{"formula": "Rh (111) deposited on ZnWO4 (010)", "xc": "ML-r2SCAN+rVV10", "remark": "this method failed a lab check", "contact angle [degrees]": 124}